ML-r2SCAN+rVV10 gives amorphous Si70N30 oxynitride with 78% N (remark: a learned potential made the glass) a density of 3.40 g/cm³.
ML-r2SCAN+rVV10 gives a-Hf21Sb8Se71 (remark: a learned potential made the glass) a density of 6.41 g/cm³.